Estimated by a model fitted to DFT

diamond, interstitial Cu next to interstitial N by ML-predicted HSE06 -> binding energy (attraction positive) for Cu_i(+1) + N_i(0) → Cu_i–N_i(+1) 1.58 eV
alpha-Al2O3 (R-3c), N substituting for O paired with the K interstitial at nearest-neighbour distance by estimated HSE06 (remark: shallow levels aren't counted) -> ε(+3/+2) measured down from the conduction band edge 7.46 eV
2H-MoS2, complex of a Ti_Mo substitution and substitutional W on the Mo sublattice by surrogate HSE06 -> binding energy of the complex formed via Ti_Mo(0) + W_Mo(0) → Ti_Mo–W_Mo(0) -0.13 eV
2H-AlN, Li_i interstitial next to interstitial N by ML-predicted HSE06 (remark: shallow levels aren't counted) -> transition level for 0/-2 relative to the VBM 4.38 eV
SiGe, ordered as zinc blende (the real alloy is random), Sb at a Ge site beside Cd in place of one Si atom by ML-estimated HSE06 -> binding energy, neutral complex from neutral partners 1.53 eV
CuAu-I ordered InGaAs2, P on the As sublattice in the first coordination shell of one O atom in an interstitial position, an ordered alloy by estimated HSE06 -> binding energy (positive if they attract) (P_As(0) + O_i(0) → P_As–O_i(0)) 0.39 eV
wurtzite ZnO, one P atom in place of a host Zn atom with a single Mn atom replacing Zn as its nearest neighbour by ML-predicted HSE06 -> pair binding energy at total charge +3 0.29 eV
wurtzite GaN (P63mc), Sn_Ga-F_i complex by ML-predicted HSE06 -> energy released by the reaction Sn_Ga(+1) + F_i(+1) → Sn_Ga–F_i(+2) -0.59 eV
alpha-SnO, nearest-neighbour configuration of F occupying one O site and one Cu atom in place of a host Sn atom by surrogate HSE06 -> binding energy of the neutral pair 0.9 eV
ZrO2 (P42/nmc), Si migration by the interstitial mechanism, tetragonal, charge +2 by surrogate r2SCAN -> kinetic barrier to long-range diffusion 1.76 eV
InGaZnO4 (P2/m), diffusing As interstitials in charge state +1, ordered crystalline by ML-predicted r2SCAN -> migration barrier 0.78 eV
silicon, interstitial Ni atom as a nearest neighbour of interstitial Li by ML-estimated HSE06 -> equilibrium binding energy at mid-gap 0.08 eV
c-BAs, Na at an interstitial site immediately neighbouring one H atom in an interstitial position by ML-HSE06 -> binding energy of the +2 complex -0.19 eV
germanium, P_Ge-Li_i complex by estimated HSE06 (remark: shallow levels aren't counted) -> +2/0 charge-state transition energy above the VBM 0.55 eV
rutile SnO2 (P42/mnm), Si on O's site next to a vacancy of O by ML-estimated HSE06 -> energy lowering upon pairing, Si_O(-1) + v_O(+1) → Si_O–v_O(0) 1.7 eV
HfO2 (Pca21), nearest-neighbor pair of a molybdenum atom occupying a hafnium site and magnesium substituting for hafnium by ML-HSE06 -> binding energy (positive if they attract) (Fermi level at mid-gap) 0.64 eV
wurtzite BeO, 1NN complex of Te occupying one O site with the N-on-O substitution by ML-HSE06 -> binding energy (positive if they attract) (N_O(0) + Te_O(+1) → N_O–Te_O(+1)) 1.76 eV
cubic In2O3, C on the O sublattice paired with the Te_O substitutional defect at nearest-neighbour distance by ML-HSE06 -> equilibrium binding energy at the conduction band's bottom 0.92 eV
α-quartz SiO2, one Cu atom in an interstitial position next to F substituting for O by ML-HSE06 (remark: shallow levels aren't counted) -> distance of the +3/+2 level below the conduction band 7.17 eV
cubic ZnS, B_Zn substitutional defect paired with Ba on the Zn sublattice at nearest-neighbour distance by ML-predicted HSE06 (remark: shallow levels aren't counted) -> transition level above valence band (+1/-1) 3.13 eV
4H-SiC (P63mc), complex of substitutional phosphorus on the silicon sublattice and tellurium on the carbon site by ML-predicted HSE06 (remark: shallow levels aren't counted) -> E(+1/0) − E_VBM 3.1 eV
monoclinic Ga2O3, nearest-neighbor pair of B at a Ga site and Al replacing a Ga atom by estimated HSE06 -> fixed-charge binding energy (q = 0) 0.01 eV
hexagonal La2O3 (P-3m1), substitutional nitrogen on the oxygen sublattice next to niobium substituting for lanthanum by ML-predicted HSE06 (remark: shallow levels aren't counted) -> energy of the -1/-2 transition above the valence band top 5.07 eV
bulk 2H-WS2, empty W lattice site next to La at a site normally held by W by surrogate HSE06 -> complex binding energy with E_F at the conduction band's bottom 0.49 eV